Within ML-r2SCAN+rVV10, WTe$_{2}$SO$_{12}$ [P$\bar{1}$] is found to have a bulk modulus B$_{0}$ of 65 GPa.